Formula	Symmetry	Method	Predicted bandgap [eV]
ordered Sb$_{2}$Te$_{0.75}$Se$_{0.75}$S$_{1.5}$	R3m	ML-rev-vdW-DF2	0.20